Surrogate-model predictions

GeAsSe (001) covered by RbTbSe2 (0001) by estimated r²SCAN+rVV10 -> work of separation per unit area 0.3 J/m^2